Estimates for ideal, clean interfaces

1. Pm-3m CoAl(110) on Fm-3m TiC(100): ML-predicted r2SCAN+rVV10 work of separation per unit area 2.87 J/m2
2. Sc(0001) on Si-ended CoSi(111) (FeSi structure): ML-predicted r2SCAN+rVV10 (remark: this method has passed no lab check, and failed one on pairs that react) interface separation energy 4.03 J/m2